Estimates from a network trained on simulations

orthorhombic ZrSr3Se5 [Cmcm, orthorhombic]
functional: ML-r2SCAN+rVV10
B0: 48 GPa

MgRu2Al3 [P4/mmm]
functional: ML-r2SCAN
B0: 128 GPa